# Predictions of a model fitted to DFT for real and hypothetical materials (not first-principles results)

When MgI2 [Pnnm] is calculated with ML-r²SCAN+rVV10, the elastic stiffness C12 is 13 GPa.

When Y2Si12Ir3Rh6Au3 [I4/mmm] is calculated with ML-DFT (r2SCAN), the elastic stiffness C12 is 138 GPa.

When AuPt6Al [P4/mmm] is calculated with ML-DFT (r2SCAN), the elastic stiffness C12 is 214 GPa.

We ran ML-DFT (r2SCAN) on Al4V5Cr24Fe15 [Fmm2] and found that its elastic stiffness C12 is 57 GPa.

When C6H10N8O12Sr [C2/c] is calculated with ML-r²SCAN+rVV10, the elastic stiffness C12 is 19 GPa.

When Ba2MnScS5 [Cmc2_1] is calculated with ML-r²SCAN+rVV10, the elastic stiffness C12 is 32 GPa.

We ran ML-r²SCAN+rVV10 on Tl2ZrSeS2 [P2_1/m] and found that its elastic stiffness C12 is 19 GPa.

We ran ML-r²SCAN+rVV10 on spinel ZnSc2S4 and found that its elastic stiffness C12 is 64 GPa.

We ran ML-DFT (r2SCAN) on YZr2Fe7Co4 [I222] and found that its elastic stiffness C12 is 105 GPa.

When Ir4Cu2B3 [Amm2] is calculated with ML-DFT (r2SCAN), the elastic stiffness C12 is 169 GPa.

We ran ML-DFT (r2SCAN) on YNb2Ga4 [I4/mmm] and found that its elastic stiffness C12 is 110 GPa.

When InZr4S8 [R-3m] is calculated with ML-DFT (r2SCAN), the elastic stiffness C12 is 19 GPa.

When TiWO4 [P2/m] is calculated with ML-r²SCAN+U, the elastic stiffness C12 is 175 GPa.

When In2Pt2La [Immm] is calculated with ML-DFT (r2SCAN), the elastic stiffness C12 is 84 GPa.

We ran ML-DFT (r2SCAN) on Y5Zn9Ag3Rh2 [I4/mcm] and found that its elastic stiffness C12 is 71 GPa.

When Ta2LiHfN4 [P2/m] is calculated with ML-DFT (r2SCAN), the elastic stiffness C12 is 142 GPa.

When Pu4TiCo5 [P4/mmm] is calculated with ML-DFT (r2SCAN), the elastic stiffness C12 is 67 GPa.

When YIr2Ni [Fm-3m] is calculated with ML-DFT (r2SCAN), the elastic stiffness C12 is 165 GPa.

When LaSb2B2P [I4/mmm] is calculated with ML-DFT (r2SCAN), the elastic stiffness C12 is 68 GPa.

We ran ML-DFT (r2SCAN) on CaMg2AgGe [I4mm] and found that its elastic stiffness C12 is 30 GPa.

When NiSeO3 [R-3] is calculated with ML-r²SCAN+rVV10, the elastic stiffness C12 is 63 GPa.

We ran ML-r²SCAN+rVV10 on La9CoCu2As3Se6 [Pmm2] and found that its elastic stiffness C12 is 41 GPa.

We ran ML-DFT (r2SCAN) on SbFeRh4 [P4/mmm] and found that its elastic stiffness C12 is 142 GPa.

When LaAu2Sr3 [P6/mmm] is calculated with ML-DFT (r2SCAN), the elastic stiffness C12 is 25 GPa.